These calculated values have been blurred a little, so none is exact.

The approximate r2SCAN result for the unrelaxed work of separation of crystalline W$_3$Ti on amorphous HfO$_2$, with 7 O/nm² at the interface (remark: a learned potential made the glass) is 2.55 J/m².
We report the approximate r²SCAN+rVV10 with HSE06 band edges electron barrier for ML SnO/Ru(10$\bar{1}$1) (remark: this method failed a lab check: a barrier's change between two contacts, against spectra) as about 1.58 eV.
The approximate HSE06 data give the binding energy (positive if they attract) (between neutral defects) for a Si–S defect pair ($\mathrm{Si_{C}}$–$\mathrm{S_{C}}$) in 4H-SiC as -0.3 eV.
Q: What is the approximate PBE0 transition level above valence band (+1/0) for a vacancy–N defect pair ($\mathrm{V_{O}}$–$\mathrm{N_{O}}$) in cubic Sc$_2$O$_3$? A: about 4.1 eV.
Evaluating the conduction offset (film less substrate) for Fm$\bar{3}$m MgSe(100) covered by Fm$\bar{3}$m NaCl(100) with approximate r²SCAN+rVV10 with HSE06 band edges gives about 0.62 eV.
Property: transition level above valence band (+1/-1); system: Mg on Ga's site next to S on O's site in beta-Ga2O3 (C2/m); approximate PBE0 value: 3.0 eV.
The table lists the approximate r2SCAN energy relative to the main interface site (as an interstitial, in the interior of Si) for F as an interstitial at the interface of Ge on Si(001) (1.69×10¹⁴ per cm²) as 0.2 eV.
As for F on O's site next to N on O's site in theta-Al2O3 (C2/m), the lowest energy found relative to the nearest pair (charge 0, 3.86 Å apart) with approximate r2SCAN comes out at about 0.3 eV.
